Machine-learning estimates for known or invented materials:

the GaN(11−20)–CuZn(110) interface was studied in ML-r²SCAN+rVV10 with HSE06 band edges, where its n-SBH equals 1.37 eV.
C10H24Cl2GeP2 (space group C2/c) was studied in ML-r²SCAN+rVV10, where its hole effective mass mh* equals 10.3 m_0.
A Fe_Co center in rhombohedral Cs8Tb5Y7Co7S29 (space group R3m) (in the growth limit that most favours this defect) was studied in ML-r²SCAN+rVV10 with HSE06 band edges (remark: further charges may be stable), where its defect formation enthalpy with the Fermi energy at midgap equals 0.35 eV.
amorphous Ga30Ta13Te37S20 was studied in ML-r²SCAN with HSE06's shift (remark: a learned potential made the glass; this method failed a lab check), where its estimated Tauc-plot optical bandgap equals 1.20 eV.
a rhombohedral Ta4BSe8(11-20) slab (space group R3m) was studied in ML-RPBE, where its E_ads(C) from RPBE equals 2.98 eV.
cubic HfRhZnAu (space group F-43m) was studied in ML-r2SCAN, where its intraband plasma frequency equals 5.53 eV.
Within ML-r²SCAN+U, tetragonal FeTi(BO3)2 (space group I-4m2) is found to have a hole effective mass mh* of 20.7 m_0.
Within ML-r2SCAN, Na4Ca5Mo3O14 (space group Pmn21) is found to have a B0 of 94 GPa.